compound, symmetry, case, theory, result
CH4LiO3P, P2_1/c, -, ML-r2SCAN+rVV10 shifted to the HSE06 gap, birefringence at 589 nm 0.0238
ScSn4GeRu3, Pmma, -, ML-r2SCAN meta-GGA, E 167 GPa
CsLi2Au4, P4/mmm, -, ML-r2SCAN meta-GGA, DOS(E_F) 0.209 per eV per atom
Pm-3n Nb3Sn(111)/Cmc2_1 MoP2(111), -, -, ML-r2SCAN+rVV10, shortest interatomic distance across the interface 2.41 Å
Cd3Zn4In4Se12, P1, neutral cadmium vacancy defect, ML-r2SCANh, total magnetic moment difference (cell with one vacancy minus perfect cell) 0.000 μB
Sc4AuC2Si, P-6m2, -, ML-r2SCAN meta-GGA, interband ε_2 at 3 eV 10.5
YGaO3, P-1, -, ML-r2SCAN shifted to the HSE06 gap, ν_d 45.6
LiLaCr2O8, I-4m2, -, ML-r2SCAN meta-GGA, electron DOS effective mass 1.85 m₀
EuTiTeO6, C2/c, T = 300 K, ML-r2SCAN+U, anharmonic phonon linewidth as a percentage of phonon frequency (weighted by heat capacity) 1.97
Cd(0001)/YVO4(100) interface, -, -, ML-r2SCAN+rVV10, film–substrate separation 2.50 Å
Im-3m Nb(100) on Fd-3m YIr2(111), -, -, ML-r2SCAN+rVV10, shortest interatomic distance across the interface 2.58 Å
K2CeTeO6, Fm-3m, -, ML-r2SCAN meta-GGA, "bandgap (r2SCAN, SOC not included) 2.06 eV"
Mo2GeRu, P63/mmc, -, ML-r2SCAN meta-GGA, minimum unscreened ħω_p over polarizations 4.21 eV
KLaTe2, R-3m, -, ML-HSE06 hybrid DFT, n 2.35
BaLa8MgSc10, P-3, -, ML-r2SCAN+rVV10, interband ε_2 at 0.5 eV 91
YZr8, I4/mmm, -, ML-r2SCAN meta-GGA, interband ε_2 averaged over 800–2500 nm 39.8